A fitted model's guesses for known or invented materials (not simulated directly).

We ran ML-r2SCAN+rVV10 on ZrSn₂S₄ in Pbam, orthorhombic (at a temperature of 300 K) and found that its phonon thermal conductivity is 1.68 W/m·K.

When Ti3Mg4Bi2Au2 in I-42m (at 300 K) is calculated with ML-r2SCAN meta-GGA, the phonon thermal conductivity is 2.89 W/m·K.

When RbLaMnTe3 in P1 (at 300 K) is calculated with ML-r2SCAN+rVV10, the phonon thermal conductivity is 0.78 W/m·K.

We ran ML-r2SCAN meta-GGA on BaZn₂O₃ in Cmc2₁, orthorhombic (at a temperature of 300 K) and found that its phonon thermal conductivity is 3.7 W/m·K.

We ran ML-r2SCAN meta-GGA on Sr₂OTe in I4̄2d, tetragonal (at a temperature of 300 K) and found that its phonon thermal conductivity is 2.56 W/m·K.

We ran ML-r2SCAN+rVV10 on CsCuTe in Pmma (at 300 K) and found that its phonon thermal conductivity is 0.58 W/m·K.

When NiCoGaO₄ in P4₁22, tetragonal (at a temperature of 300 K) is calculated with ML-r2SCAN+U, the phonon thermal conductivity is 46 W/m·K.

When Cd₂Sn₂AsP₃ in P1, triclinic (at a temperature of 300 K) is calculated with ML-r2SCAN meta-GGA, the phonon thermal conductivity is 11.8 W/m·K.

When La3InSc4O12 in Pm (at 300 K) is calculated with ML-r2SCAN meta-GGA, the phonon thermal conductivity is 3.8 W/m·K.

We ran ML-r2SCAN meta-GGA on B₂S₃ in R3, rhombohedral (at a temperature of 300 K) and found that its phonon thermal conductivity is 8.3 W/m·K.

When RbLi(NO3)2 in I-42d (at 300 K) is calculated with ML-r2SCAN meta-GGA, the phonon thermal conductivity is 0.78 W/m·K.

When La₂HoSbO₇ in Imma, orthorhombic (at a temperature of 300 K) is calculated with ML-r2SCAN+U, the phonon thermal conductivity is 2.75 W/m·K.

We ran ML-r2SCAN+U on CsCoF₃ in Pm3̄m, cubic (at a temperature of 300 K) and found that its phonon thermal conductivity is 3.50 W/m·K.

We ran ML-r2SCAN+U on CrHfSbO6 in P42nm (at 300 K) and found that its phonon thermal conductivity is 20.4 W/m·K.

We ran ML-r2SCAN meta-GGA on AgScHfSe₄ in Imma, orthorhombic (at a temperature of 300 K) and found that its phonon thermal conductivity is 1.96 W/m·K.

When Li4Th2Sb2O11 in Cmce (at 300 K) is calculated with ML-r2SCAN meta-GGA, the phonon thermal conductivity is 3.7 W/m·K.